Estimates, from a fitted model

Columns: ML-estimated band gap [electron volts]; ML-estimated dielectric constant
Mg₂Ge₀.₈₄Si₀.₁₆ (space group #225): 0.70, 21.5
GeSeS: 2.55, 7.8
K₆Sc₄Hg₃Se₁₀S₂: 2.12, 14.8
KNb₃(SO₆)₂: 3.43, 26.2
Hf0.2Ti0.8Se2: 0.09, 67
SrAl₂HgTe₄Se: 1.60, 13.8
CsPbBr₁.₈₅Cl₁.₁₅: 2.53, 24.0
GeAs₀.₈₅Sb₀.₁₅: 0.77, 18.7